A fitted model's guesses for real and hypothetical materials (not first-principles results):

| Compound | Theory | Remark | Vt shift [V] |
|---|---|---|---|
| amorphous SiO2/HfO2 interface modified by an oxide layer of 75 at.% Zr and 25 at.% Ag on a cation basis | ML-r²SCAN | a learned potential made the glass; this method failed a lab check; the HfO2 is largely crystalline | -0.42 |
| amorphous SiO2/HfO2 interface modified by an oxide layer of 75 at.% Ba and 25 at.% Ge on a cation basis | ML-r²SCAN | a learned potential made the glass; this method failed a lab check; the HfO2 is largely crystalline | -1.13 |